Predictions of a model fitted to DFT:

an ML model of a dielectric-dependent hybrid with spin–orbit coupling run on PbSnO3/Ba0.5Sr0.5ZrO3 on LaAl0.75Lu0.25O3(001) (remark: this method failed a lab check) finished: conduction band offset ΔEc (positive if lower in the first layer) = 1.42 eV